Estimated by a model fitted to DFT

HfZrO4 (Pc), complex of Y substituting for Zr and interstitial F, an ordered alloy by ML-estimated HSE06 → pair binding energy for a Fermi level at mid-gap 0.23 eV
zinc-blende GaAs (F-43m), La on Ga's site next to P on Ga's site by ML-predicted HSE06 → neutral-state association energy 0.39 eV